Learned estimates of DFT results for real and hypothetical materials (not first-principles results)

- Ag2La2O2SePo (space group P4mm, no. 99): ML-DFT-r2SCAN v_l 3.78 km/s
- Zn-Cu-Tc-Rh compound Zn7Cu4Tc6Rh21 (space group Fmmm, no. 69): ML-r2SCAN+U density of states at the Fermi level 0.71 per eV per atom
- Ti-Sn compound TiSn2 (space group P63/mmc, no. 194): ML-DFT-r2SCAN elastic stiffness constant C13 46 GPa
- Np2SbPSe8 (space group Cm, no. 8): ML-DFT-r2SCAN phonon free energy F_ph(50 K) 23.8 meV per atom